Surrogate-model predictions

{"formula": "α-quartz SiO2", "case": "N at a site normally held by O paired with the Br-on-O substitution at nearest-neighbour distance", "xc": "surrogate HSE06", "remark": "shallow levels aren't counted", "charge transition level (+1/0) below the conduction band minimum [eV]": 5.46}
{"formula": "zinc-blende GaP", "sg": "F-43m", "case": "F_P-Zr_Ga complex", "xc": "ML-estimated HSE06", "remark": "shallow levels aren't counted", "distance of the +1/-1 level below the conduction band [eV]": 0.76}
{"formula": "zinc-blende BAs", "case": "Ag at a site normally held by B immediately neighbouring one C atom in place of a host As atom", "xc": "ML-HSE06", "remark": "shallow levels aren't counted", "depth of the 0/-1 level below the CBM [eV]": 1.16}
{"formula": "polar orthorhombic HfO2", "sg": "Pca21", "case": "W on the Hf site paired with a Ni_i interstitial", "xc": "estimated HSE06", "remark": "shallow levels aren't counted", "distance of the -2/-3 level below the conduction band [eV]": 1.11}
{"formula": "silicon", "case": "Se substituting for Si adjacent to the Sc_Si substitutional defect", "xc": "ML-HSE06", "remark": "shallow levels aren't counted", "depth of the +1/0 level below the CBM [eV]": 0.2}
{"formula": "bulk 2H-MoS2", "case": "nearest-neighbour configuration of Zn on the Mo sublattice and Na at an interstitial site", "xc": "estimated HSE06", "remark": "shallow levels aren't counted", "charge transition level (0/-1) below the conduction band minimum [eV]": 1.27}
{"formula": "beta-Ga2O3", "sg": "C2/m", "case": "one H atom in an interstitial position next to one Li atom in an interstitial position", "xc": "ML-predicted HSE06", "remark": "shallow levels aren't counted", "transition level below conduction band (+2/0) [eV]": 0.12}
{"formula": "h-BN", "sg": "P63/mmc", "case": "complex of a C_B substitution and La substituting for B", "xc": "estimated HSE06", "remark": "shallow levels aren't counted", "transition level below conduction band (+2/+1) [eV]": 5.14}
{"formula": "zinc-blende ZnS", "sg": "F-43m", "case": "interstitial Mn in the first coordination shell of O occupying one S site", "xc": "ML-predicted HSE06", "remark": "shallow levels aren't counted", "charge transition level (+3/+2) below the conduction band minimum [eV]": 3.21}
{"formula": "2H-WS2", "sg": "P63/mmc", "case": "first-neighbour pair formed by substitutional Cu on the W site and a single Y atom replacing W", "xc": "surrogate HSE06", "remark": "shallow levels aren't counted", "0/-1 thermodynamic level below the CBM [eV]": 1.21}
{"formula": "theta-Al2O3", "case": "Al monovacancy and Nb substituting for Al side by side", "xc": "surrogate HSE06", "remark": "shallow levels aren't counted", "charge transition level (-1/-2) below the conduction band minimum [eV]": 1.83}
{"formula": "CaF2", "sg": "Fm-3m", "case": "B on Ca's site next to Zr on Ca's site", "xc": "ML-estimated HSE06", "remark": "shallow levels aren't counted", "E_C − ε(+1/0) [eV]": 2.09}
{"formula": "hafnon (HfSiO4)", "case": "Al on Hf's site next to a vacancy of Hf", "xc": "ML-predicted HSE06", "remark": "shallow levels aren't counted", "depth of the 0/-1 level below the CBM [eV]": 5.94}
{"formula": "wurtzite ZnO", "case": "interstitial Mn atom as a nearest neighbour of the Li_i defect", "xc": "ML-HSE06", "remark": "shallow levels aren't counted", "+1/0 thermodynamic level below the CBM [eV]": 0.06}
{"formula": "alpha-SnO", "sg": "P4/nmm", "case": "complex of substitutional C on the Sn site and the Lu-on-Sn substitution at nearest-neighbour separation", "xc": "estimated HSE06", "remark": "shallow levels aren't counted", "+1/-1 transition level relative to the CBM (downward) [eV]": 0.19}
{"formula": "4H-SiC", "case": "Sb_C substitutional defect immediately neighbouring a single Ti atom replacing Si", "xc": "ML-predicted HSE06", "remark": "shallow levels aren't counted", "E_C − ε(+1/0) [eV]": 0.75}